Surrogate-model predictions

* cubic ZrIr₃(100)/δ-Ni₂Si(001) interface: ML-predicted r2SCAN+rVV10 work of separation 4.8 J/m²
* Pnnm Pd2B(110) on Fm-3m CeO2(110): ML-predicted r2SCAN+rVV10 (remark: this method failed a lab check: work of separation) work of separation 1.2 J/m²
* Pu2C3-type Y₂C₃(100)/cubic La(100) interface: ML-predicted r2SCAN+rVV10 work of separation 2.4 J/m²
* tetragonal AlGaAs₂(001) [zincblende (100)]/kesterite Cu₂ZnSnS₄(100) interface: ML-predicted r2SCAN+rVV10 work of separation 1 J/m²
* orthorhombic Cu₃Sn(001)/rock-salt LiF(100) interface: ML-predicted r2SCAN+rVV10 (remark: this method failed a lab check: work of separation) work of separation 0.3 J/m²
* cubic PtAl(111)/CsCl-type NdZn(111) interface: ML-predicted r2SCAN+rVV10 work of separation 3.3 J/m²
* orthorhombic CoB(001)/hexagonal Dy(101̄0) interface: ML-predicted r2SCAN+rVV10 work of separation 3.8 J/m²
* Fddd TiSi2(010) on R-3m Ti5Al2C3(0001): ML-predicted r2SCAN+rVV10 work of separation 4 J/m²
* P-3m1 SrMg2N2(10-11) on Fd-3m Ge(100): ML-predicted r2SCAN+rVV10 work of separation 1 J/m²
* rhombohedral B₁₃C₂(011̄5)/hexagonal WC(101̄0) interface: ML-predicted r2SCAN+rVV10 work of separation 4.4 J/m²
* hexagonal YGa₂(101̄1)/rhombohedral NiS(112̄0) interface: ML-predicted r2SCAN+rVV10 work of separation 2.1 J/m²
* tetragonal MoSi₂(001)/tetragonal AgGaS₂(103) interface: ML-predicted r2SCAN+rVV10 (remark: this method failed a lab check: work of separation) work of separation 1.5 J/m²
* I4/mmm SrGa4(101) on Pa-3 PdAs2(111): ML-predicted r2SCAN+rVV10 work of separation 2 J/m²
* P4/mmm FePt(001) on Pm-3m BaSnO3(100): ML-predicted r2SCAN+rVV10 (remark: this method failed a lab check: work of separation) work of separation 2.2 J/m²
* cubic PrB₆(111)/hexagonal Zr₃Al₃C₅(0001) interface: ML-predicted r2SCAN+rVV10 work of separation 2.4 J/m²
* CuZn(110) on Si3N4(10−10) (α-silicon nitride structure): ML-predicted r2SCAN+rVV10 (remark: this method failed its lab check) work of separation 2.1 J/m²
* P21/c MoO2(010) on Fm-3m Co2FeAl(110): ML-predicted r2SCAN+rVV10 work of separation 2 J/m²
* cubic ScPd₃(110)/orthorhombic SiS₂(010) interface: ML-predicted r2SCAN+rVV10 (remark: this method failed a lab check: work of separation) work of separation 1.2 J/m²
* Im-3m Na(110) on Fm-3m Al(111): ML-predicted r2SCAN+rVV10 work of separation 0.9 J/m²
* monoclinic ZnAs₂(100)/cubic ZnS(110) interface: ML-predicted r2SCAN+rVV10 work of separation 0.3 J/m²
* RuAl(110) bonded to molybdenum disilicide-type WSi₂(001): ML-predicted r2SCAN+rVV10 (remark: this method has passed no lab check, and failed one on pairs that react) work of separation 4.2 J/m²
* rutile RuO₂(100)/orthorhombic V₂B₃(010) interface: ML-predicted r2SCAN+rVV10 work of separation 5.1 J/m²
* fcc Pd(110)/B2 HoRh(110) interface: ML-predicted r2SCAN+rVV10 work of separation 3.9 J/m²
* marcasite-type NiSb₂(010)/tetragonal Mo₃B₂(100) interface: ML-predicted r2SCAN+rVV10 work of separation 2.8 J/m²
* I4/mmm In(101) on R-3m PdCoO2(01-15): ML-predicted r2SCAN+rVV10 work of separation 2.6 J/m²
* tetragonal NbP(001)/tetragonal ZnGa₂S₄(100) interface: ML-predicted r2SCAN+rVV10 (remark: this method failed a lab check: work of separation) work of separation 2 J/m²
* δ-Ni₂Si(101)/cubic Ir(110) interface: ML-predicted r2SCAN+rVV10 work of separation 5.1 J/m²
* tetragonal TiSb₂(112)/tetragonal W₅Si₃(101) interface: ML-predicted r2SCAN+rVV10 work of separation 2.5 J/m²
* Pm-3n Mo3Ge(100) on Pm-3m K3OI(100): ML-predicted r2SCAN+rVV10 (remark: this method failed a lab check: work of separation) work of separation 1.6 J/m²
* tetragonal TiAl₃(001)/hexagonal Cd(0001) interface: ML-predicted r2SCAN+rVV10 work of separation 2.1 J/m²
* CsCl-type TmTl(100)/orthorhombic YSi(010) interface: ML-predicted r2SCAN+rVV10 work of separation 2.1 J/m²
* cubic Na₂Se(111)/tetragonal Ba₂SnO₄(001) interface: ML-predicted r2SCAN+rVV10 work of separation 0.6 J/m²